Estimates for ideal, clean interfaces

ML-r2SCAN+rVV10 run on rhombohedral CuAlO2(01-12) covered by hexagonal YB2(11-20) (remark: this method failed a lab check: work of separation) finished: work of separation = 1.34 J/m²
ML-r2SCAN+rVV10 run on Cmcm TiSi2(010) on R-3m BaTiF6(11-20) (remark: this method failed a lab check: work of separation) finished: work of separation = 1.04 J/m²
ML-r2SCAN+rVV10 run on Fm-3m Al(111) on Cmcm Hf3AlN(010) finished: work of separation = 3.39 J/m²
ML-r2SCAN+rVV10 run on L12 VIr3(111) covered by A15 Cr3Si(111) finished: work of separation = 5.18 J/m²
ML-r2SCAN+rVV10 run on rhombohedral KLaS2(10-14) covered by hexagonal Tc(10-10) (remark: this method failed a lab check: work of separation) finished: work of separation = 1.63 J/m²
ML-r2SCAN+rVV10 run on film of Ag(001) on X1 oxyorthosilicate-type La2SiO5(−101) (remark: this method failed a lab check: a work of adhesion's change between two substrates) finished: work of separation = 0.71 J/m²
ML-r2SCAN+rVV10 run on fluorite ThO2(111) covered by cubic RbF(100) finished: work of separation = 0.41 J/m²
ML-r2SCAN+rVV10 run on I4/mcm Ta2Si(211) on F-43m BP(100) (remark: this method failed a lab check: work of separation) finished: work of separation = 3.84 J/m²
ML-r2SCAN+rVV10 run on P-3m1 CaMg2Sb2(0001) on P4mm BaTiO3(110) finished: work of separation = 1.1 J/m²
ML-r2SCAN+rVV10 run on tetragonal MoO2(100) covered by tetragonal Y2BiO2(101) finished: work of separation = 1.52 J/m²
ML-r2SCAN+rVV10 run on bcc V(110) covered by rhombohedral MoB2(01-12) finished: work of separation = 5.52 J/m²
ML-r2SCAN+rVV10 run on cubic LaRh2(110) covered by tetragonal Pd4Se(001) finished: work of separation = 3.9 J/m²
ML-r2SCAN+rVV10 run on Pm-3m Ti3InN(111) on Cmcm YGe3(001) finished: work of separation = 2.74 J/m²
ML-r2SCAN+rVV10 run on monoclinic HfSe3(10-1) covered by pyrochlore Bi2Ir2O7(110) (remark: this method failed a lab check: work of separation) finished: work of separation = 1.16 J/m²
ML-r2SCAN+rVV10 run on Pm-3n Nb3Sn(100) on Fm-3m Co(100) finished: work of separation = 3.55 J/m²
ML-r2SCAN+rVV10 run on film of Hf(0001) on tugarinovite-type MoO2(010) (remark: this method has passed no lab check, and failed one on pairs that react) finished: work of separation = 4.24 J/m²